Values estimated by a neural network for materials that may not exist (not first-principles results):

ML-r2SCAN+rVV10 with HSE06 band edges run on 1L-PdS2 in contact with Zn (10-10) (remark: this method failed a lab check) finished: electron barrier = 0.53 eV
ML-DFT (r2SCAN) run on stack with a mixed oxide of lanthanum (50%) and samarium (50%) between amorphous SiO2 and amorphous HfO2 (remark: a learned potential made the glass; this method failed a lab check; the HfO2 is largely crystalline) finished: threshold shift = -0.580 V